Machine-learning estimates, not calculations

{"formula": "hexagonal Nb₃Te₄(101̄0) on cubic ZnS(110)", "xc": "estimated r2SCAN+rVV10", "remark": "this method failed a lab check: work of separation", "interface separation energy [J/m²]": 0.97}
{"formula": "cubic HfRu(110) on tetragonal WB(112)", "xc": "estimated r2SCAN+rVV10", "interface separation energy [J/m²]": 4.53}
{"formula": "B2 SmRh(100) on tetragonal Mo₅Ge₃(110)", "xc": "estimated r2SCAN+rVV10", "interface separation energy [J/m²]": 4.2}
{"formula": "orthorhombic Nb₂B₃(111) on orthorhombic GeSe(100)", "xc": "estimated r2SCAN+rVV10", "remark": "this method failed a lab check: work of separation", "interface separation energy [J/m²]": 1.45}